Approximate values: calculated results with some random noise added.

The approximate HSE06+SOC data give the energy change on segregation from the bulk for S_Si in the film at the a-Ti₀.₅₀Si₀.₅₀/Si interface (wide sample 3, site 1, coordination: 2 Ti, 3 Si) as about -2.65 eV.
For reference, the approximate HSE06+SOC energy change on segregation from the bulk for Se_Si at the a-Ti₀.₃₃(Si,Ge)0.67/Si₀.₅Ge₀.₅ contact (sample 4, plane 3, site 1, neighbours: 3 Ge, 1 Si) is -1.51 eV.
Evaluating the energy change on segregation from the bulk for wide sample 2 of the Si₀.₅Ge₀.₅/amorphous Ti₀.₅₀(Si,Ge)0.50 junction with Ge replaced by P at site 7 of atomic plane 1 (neighbour shell of 3 Ti, 1 Ge and 2 Si) with approximate HSE06+SOC gives about -1.07 eV.
As for the As dopant occupying Si site 2 in the film of an a-Ti₀.₅₀(Si,Ge)0.50-on-Si₀.₅Ge₀.₅ contact (coordination 1 Ti + 2 Ge + 2 Si, sample 15), the energy change on segregation from the bulk with approximate r2SCAN (Ansatz, unrelaxed) comes out at about -0.42 eV.
Within the approximate r2SCAN (VASP, relaxed) approximation, the energy change on segregation from the bulk for Se for Ge in plane 1 (site 2, with 3 Ti, 2 Ge and 1 Si as neighbours) at a contact of amorphous Ti0.50(Si,Ge)0.50 on Si0.5Ge0.5, sample 2 takes the value -2.48 eV.
[approximate r2SCAN (VASP, relaxed)] The energy change on segregation from the bulk for sample 1 of the a-Ti₀.₅₀(Si,Ge)0.50/Si₀.₅Ge₀.₅ contact stack with S in place of Ge in the film (site 1, coordination shell of 1 Ti, 3 Ge and 1 Si) is about -1.45 eV.
The approximate r2SCAN (VASP, relaxed) functional places the energy change on segregation from the bulk for As for Ge in the film (site 24, with 7 Ti as neighbours) at a contact of amorphous Ti0.50(Si,Ge)0.50 on Si0.5Ge0.5, wide sample 6 at -1.29 eV.
Evaluating the energy change on segregation from the bulk for As substituting for Si in plane 4 (site 1, 4 Si neighbors) at the a-Ti₀.₅₀Si₀.₅₀/Si interface, sample 3 with approximate HSE06+SOC gives -0.27 eV.
Within the approximate r2SCAN (VASP, relaxed, spin orbit: False) approximation, the energy change on segregation from the bulk for In substituting for Si in plane 3 (site 1, 4 Si neighbors) at the a-Mo₀.₃₃Si₀.₆₇/Si interface, sample 3 takes the value about -0.4 eV.
Applied to C for Ge in the film (site 1, with 4 Ge as neighbours) at a contact of amorphous Ni0.50Ge0.50 on Ge, sample 1, approximate r2SCAN (VASP, relaxed) gives the energy change on segregation from the bulk as about -0.01 eV.
